# Surrogate-model predictions for known or invented materials (not calculations)

Calculations on the Va_Mg defect in MgSSeZn (R3m, rhombohedral) with ML-HSE06 (remark: further charges may be stable) yield a trap level Et − Ev (0/-) of 0.93 eV. Calculations on the Hᵢ defect in LiNbO₃ (R3c, rhombohedral) with ML-DD-RSH-CAM (remark: further charges may be stable) yield a trap level Et − Ev (0/-) of 5.50 eV. With ML-HSE06, we obtain for the Si_Mg defect in Ag₃MgSe₆SiTb (P3̄m1, trigonal) (remark: further charges may be stable; 4f levels left out) a trap level Et − Ev (0/-) of 1.06 eV. Calculations on Ni on Cr's site in CrO3 (P21/m) with ML-r2SCAN+rVV10 with HSE06 band edges (remark: further charges may be stable) yield a trap level Et − Ev (0/-) of 2.15 eV. With ML-HSE06, we obtain for the Mg_Sc defect in orthorhombic Mo₃O₁₂Sc₂ (remark: further charges may be stable) a trap level Et − Ev (0/-) of 0.77 eV. Calculations on the N_S defect in CdMgS₄Zn₂ (Pc, monoclinic) with ML-r2SCAN with HSE06 band edges (remark: further charges may be stable) yield a trap level Et − Ev (0/-) of 0.78 eV. Calculations on the Ni_Mg defect in CMg₂ (Fm3̄m, cubic) with ML-HSE06 (remark: further charges may be stable) yield a trap level Et − Ev (0/-) of 0.80 eV. With ML-r2SCAN+rVV10 with HSE06 band edges, we obtain for the Ni_Li defect in InLiTe₂ (I4̄2d, tetragonal) (remark: further charges may be stable) a trap level Et − Ev (0/-) of 2.03 eV. With ML-DD-RSH-CAM, we obtain for the N_Te defect in AgBaTe₃Y (Cmcm, orthorhombic) (remark: further charges may be stable) a trap level Et − Ev (0/-) of 0.00 eV. Calculations on the Y_Ta defect in InO₆SnTa (P312, trigonal) with ML-r2SCAN with HSE06 band edges (remark: further charges may be stable) yield a trap level Et − Ev (0/-) of 1.05 eV. Calculations on the Ni_Ti defect in layered perovskite Ca₃O₇Ti₂ with ML-HSE06 (remark: further charges may be stable) yield a trap level Et − Ev (0/-) of 1.52 eV. With ML-HSE06, we obtain for the Ga_Bi defect in Bi₂LaNbRh₂ (Pmn2₁, orthorhombic) (remark: further charges may be stable) a trap level Et − Ev (0/-) of 0.16 eV. With ML-r2SCAN with HSE06 band edges, we obtain for the Va_As defect in As₂MgSi (I4̄2d, tetragonal) (remark: further charges may be stable) a trap level Et − Ev (0/-) of 0.99 eV. With ML-DD-RSH-CAM, we obtain for the Zr_Y defect in AsRbTe₂Y₂ (P3̄m1, trigonal) (remark: further charges may be stable) a trap level Et − Ev (0/-) of 1.44 eV. With ML-DD-RSH-CAM, we obtain for S on Lu's site in Lu2SeS2 (I4/mmm) (remark: further charges may be stable) a trap level Et − Ev (0/-) of 1.13 eV. With ML-HSE06, we obtain for the Cr_Zn defect in As₂GeZn (I4̄2d, tetragonal) (remark: further charges may be stable) a trap level Et − Ev (0/-) of 0.84 eV. Calculations on the Zn_In defect in In₂MoO₆ (P4₂/mnm, tetragonal) with ML-r2SCAN with HSE06 band edges (remark: further charges may be stable) yield a trap level Et − Ev (0/-) of 0.79 eV. Calculations on the Li_Mg defect in 1:2 ordered perovskite Ba₃MgNb₂O₉ with ML-r2SCAN with HSE06 band edges (remark: further charges may be stable) yield a trap level Et − Ev (0/-) of 0.68 eV. With ML-r2SCAN with HSE06 band edges, we obtain for the Mo_V defect in Cu₃S₄V (I4̄2m, tetragonal) (remark: further charges may be stable) a trap level Et − Ev (0/-) of 1.36 eV. With ML-r2SCAN with HSE06 band edges, we obtain for the Li_Mg defect in BeMgS₂ (I4̄2d, tetragonal) (remark: further charges may be stable) a trap level Et − Ev (0/-) of 1.06 eV. With ML-r2SCAN with HSE06 band edges, we obtain for the P_S defect in AgNbS₃ (Pnma, orthorhombic) (remark: further charges may be stable) a trap level Et − Ev (0/-) of 0.34 eV. With ML-HSE06, we obtain for the Al_Ti defect in O₄Sn₂Ti (P4₂/mbc, tetragonal) (remark: further charges may be stable) a trap level Et − Ev (0/-) of 0.20 eV. Calculations on the Pt_Li defect in K₂LiSb (Cmcm, orthorhombic) with ML-HSE06 (remark: further charges may be stable) yield a trap level Et − Ev (0/-) of 1.15 eV. Calculations on the Be_B defect in AlBBaF₂O₃ (P6̄2c, hexagonal) with ML-HSE06 (remark: further charges may be stable) yield a trap level Et − Ev (0/-) of 1.44 eV.